Predictions of a model fitted to DFT for real and hypothetical materials:

When a Se vacancy (V_Se) in monoclinic Fr2BeSe2 (C2/m) (under the most favorable growth conditions for the defect) is calculated with ML-r²SCAN+rVV10 with HSE06 band edges (remark: further charges may be stable), the formation energy with Fermi level in mid gap is 1.36 eV.

When Li on Hg's site in Hg2BeTe3 (Cmc21) (in the growth that favours it most) is calculated with ML-r²SCAN+rVV10 with HSE06 band edges (remark: further charges may be stable), the formation energy with Fermi level in mid gap is -0.10 eV.

When substitutional Si on the As site (Si_As) in trigonal GeAs4Te7 (P-3m1) is calculated with an ML model of the study of a defect (r²SCAN+rVV10, against HSE06's band edges) (remark: further charges may be stable), the defect's formation energy in mid-gap, under the growth that favours it is 0.42 eV.

When a Li-on-Lu antisite (Li_Lu) in monoclinic Li6Lu(YO3)3 (P21/c) (under the most favorable growth conditions for the defect) is calculated with ML-r²SCAN with HSE06 band edges (remark: further charges may be stable), the formation energy with Fermi level in mid gap is -0.23 eV.

When substitutional La on the S site (La_S) in monoclinic Al3Ga5Sn2S14 (C2/c) (under the most favorable growth conditions for the defect) is calculated with ML-r²SCAN+rVV10 with HSE06 band edges (remark: further charges may be stable), the formation energy with Fermi level in mid gap is 3.28 eV.

We ran ML-r²SCAN with HSE06 band edges on substitutional P on the S site (P_S) in monoclinic Cu2HgSiSe3S (Cm) (under the most favorable growth conditions for the defect) (remark: further charges may be stable) and found that its formation energy with Fermi level in mid gap is 0.92 eV.

We ran ML-r²SCAN with HSE06 band edges on substitutional Co on the Zr site (Co_Zr) in monoclinic ZrO2 (P21/c) (under the most favorable growth conditions for the defect) (remark: further charges may be stable) and found that its formation energy with Fermi level in mid gap is 1.37 eV.

When an O vacancy (V_O) in triclinic Bi25GaO39 (P1) (under the most favorable growth conditions for the defect) is calculated with ML-r²SCAN with HSE06 band edges (remark: further charges may be stable), the formation energy with Fermi level in mid gap is 0.04 eV.

When substitutional N on the Te site (N_Te) in tetragonal BaAgTeF (P4/nmm) (under the most favorable growth conditions for the defect) is calculated with ML-r²SCAN+rVV10 with HSE06 band edges (remark: further charges may be stable), the formation energy with Fermi level in mid gap is 4.29 eV.

When substitutional N on the Se site (N_Se) in monoclinic ordered MgTe0.5Se0.5 (Cm) (under the most favorable growth conditions for the defect) is calculated with ML-r²SCAN+rVV10 with HSE06 band edges (remark: further charges may be stable), the formation energy with Fermi level in mid gap is 1.12 eV.

We ran ML-r²SCAN+rVV10 with HSE06 band edges on H at an interstitial site (H_i) in trigonal ordered MgTe0.5S0.5 (P3m1) (under the most favorable growth conditions for the defect) (remark: further charges may be stable) and found that its formation energy with Fermi level in mid gap is 1.59 eV.

When substitutional La on the Ba site (La_Ba) in hexagonal BaAl(BO3)F2 (P-62c) (under the most favorable growth conditions for the defect) is calculated with ML-r²SCAN with HSE06 band edges (remark: further charges may be stable), the formation energy with Fermi level in mid gap is -0.19 eV.

When substitutional Ti on the Al site (Ti_Al) in monoclinic ordered Ga0.75Al0.25N (Pm) is calculated with an ML model of the study of a defect (r²SCAN, against HSE06's band edges, with one trapped carrier's self-interaction removed) (remark: further charges may be stable), the defect's formation energy in mid-gap, under the growth that favours it is 0.57 eV.

We ran ML-r²SCAN with HSE06 band edges on Ge on Ga's site in Ga2GeS (I-42d) (in the growth that favours it most) (remark: further charges may be stable) and found that its formation energy with Fermi level in mid gap is 0.87 eV.

When Se vacancy in Ba2ScInSe5 (Cmc21) (in the growth that favours it most) is calculated with ML-r²SCAN+rVV10 with HSE06 band edges (remark: further charges may be stable), the formation energy with Fermi level in mid gap is 1.19 eV.

We ran an ML model of the study of a defect (r²SCAN, against HSE06's band edges) on H at an interstitial site (H_i) in trigonal La2O3 (P-3m1) (remark: further charges may be stable) and found that its defect's formation energy in mid-gap, under the growth that favours it is 1.00 eV.